Estimates, from a fitted model

# ML-estimated C11 [GPa]; ML-estimated Debye temperature [kelvins]; ML-estimated highest phonon frequency [cm⁻¹]
DyTaPd$_{3}$ 212 238 220
FePbO$_{3}$ 232 327 590
Yb$_{2}$InGe$_{5}$ 117 247 230
Heusler ScInNi$_{2}$ 170 347 260
LaAu$_{4}$Bi$_{12}$ 91 130 130
Ti$_{6}$Si$_{16}$Pd$_{7}$ 226 442 420
SbBi 80 154 120
Ni$_{2}$VAg (space group No. 225) 210 316 270